We take the ML-estimated out-of-plane lattice constant of GdPPt₃ (P4/nmm, #129) to be 6.5 Å.